Machine-learning estimates, not calculations

Calculations on P-421m BaS3(101) on Pnma YF3(101) with surrogate r2SCAN+rVV10 yield a work of separation of 0.68 J/m^2.
Calculations on Pm-3m HoTl(110) with a C2/m CuAl(10-1) overlayer with surrogate r2SCAN+rVV10 yield a work of separation of 2.3 J/m^2.